Surrogate-model predictions for possibly hypothetical materials (not calculations):

ML-r2SCAN+rVV10 predicts that orthorhombic W2C(101) on orthorhombic TlF3(010) (remark: this method failed a lab check) has an interface separation energy of 4.0 J m-2.